At the ML-r²SCAN level, Sb at infinite dilution in manganese (Mn) (No. 217) shows a heat of solution from its element of -0.29 eV.

According to ML-r²SCAN, O at infinite dilution in fcc copper has a heat of solution from its element of 0.19 eV.